Learned estimates of DFT results

Crystal; Space group; Case; Functional; Remark; Result
Pt8AuBi2; C2/m; (10-1) surface; ML-RPBE; -; DFT-RPBE OOH adsorption energy 3.99 eV
Ca3SeS2; P-3m1; F on Se's site; ML-HSE06; further charges may be stable; (+/0) thermodynamic transition level above the valence band edge 3.09 eV
Cu2O (111) (cuprite structure)–Pt (001) interface; -; -; ML-r²SCAN+rVV10 with HSE06 band edges; -; n-type SBH 1.20 eV
double perovskite Ca2CoO6W(10-1); -; from the bulk band edges; ML-r²SCAN+U; -; ionization potential 6.24 eV
Al (111)/HoMg (110) stack; -; -; ML-r²SCAN+rVV10; this method failed a lab check; work of separation 2.23 J m⁻²
Cl5NaSn2; #58; -; ML-r²SCAN+rVV10; -; hole effective mass mp* 1.49 m_e
Co0.77Zr0.08Ge0.15 glass; -; -; ML-r²SCAN; "a learned potential made the glass; the modulus is about 15% above a fully relaxed glass's"; elastic modulus (E) 141 GPa
C8H13N2O5V; Pc; -; ML-HSE06; -; estimated band-gap energy 3.95 eV
amorphous Si0.78Al0.17Sc0.05O1.89; -; -; an ML model of a learned potential; -; ρ 2.30 g/cc
SnS2 (0001) on an As2S3 (010) substrate; -; -; ML-r²SCAN+rVV10 with HSE06 band edges; -; VBM of SnS2 relative to As2S3 -1.09 eV
Mg3Be4Zn2S9; Cmcm; -; ML-r²SCAN; -; bulk modulus 76 GPa
C18H13Br3N2O; #2; -; ML-r²SCAN; -; static relative permittivity 4.19
Pd(001) on Ti2N(110) (anti-rutile structure); -; -; ML-r²SCAN+rVV10; this method failed a lab check; work of separation 4.47 J m⁻²
crystalline Ta3VC4 on amorphous ZrO2 with 2 O/nm² between them; -; -; ML-r²SCAN; "a learned potential made the glass; this method failed a lab check"; eWF 4.50 eV
Ca2O7Te2; #8; -; ML-r²SCAN; -; high-frequency dielectric constant 3.71
Ba3SrIn2C8; I4/mmm; -; ML-r²SCAN; -; shear modulus 29.8 GPa
amorphous C57B43 at 2.207 g/cm³; -; -; ML-r²SCAN+rVV10; a learned potential made the glass; elastic modulus (E) 259 GPa
Ge7Sn with an a-La0.8Ba0.2O1.4 overlayer; -; -; ML-r²SCAN with hybrid band edges; "a learned potential made the glass; this method failed a lab check"; conduction-band offset ΔEc (La0.8Ba0.2O1.4 minus Ge7Sn) 2.88 eV
Mn3Pd6Sn; #12; -; ML-PBEsol; -; bulk modulus 162 GPa
amorphous Ta86Te14 oxide; -; -; ML-r²SCAN; a learned potential made the glass; static dielectric constant ε0 19.6
TlVO(SO4)2; P212121; Si on V's site, in the growth that favours it most; ML-r²SCAN with HSE06 band edges; further charges may be stable; defect formation energy E^f for a mid-gap Fermi level 2.54 eV
CuPZr; #59; -; ML-r²SCAN; -; bulk modulus 157 GPa
AuIn5Mn2; #139; -; ML-r²SCAN; -; shear modulus 26.3 GPa
Sr2SnTiO6; P21/c; (111) surface, from the bulk band edges; ML-HSE06; -; ionization potential 7.63 eV
Ag3Cs2Rb3S6Te2U2; #7; -; ML-HSE06; -; high-frequency dielectric constant 5.02
MgO2Ru; #156; O interstitial; ML-HSE06; further charges may be stable; (+/0) thermodynamic transition level above the valence band edge 0.37 eV
As2S3Zr3; #139; -; ML-r²SCAN; -; bulk modulus 91 GPa
amorphous Cu49Ga28Hf23 oxide; -; -; ML-r²SCAN+rVV10; a learned potential made the glass; ρ 6.71 g/cc
FeO4Sb; #217; -; ML-r²SCAN+U and HSE06; -; high-frequency dielectric constant 3.04
Cu on α-Ga2O3(11-20); -; -; ML-r²SCAN with HSE06 band edges; this method failed a lab check; n-type SBH 1.15 eV
amorphous silicon lanthanum oxynitride (La/(Si+La) = 0.13, N/(N+O) = 0.35); -; -; ML-r²SCAN; a learned potential made the glass; per-atom formation energy -2.29 eV per atom
BFeLi2O4(100); #82; -; ML-r²SCAN; -; ionization potential 5.74 eV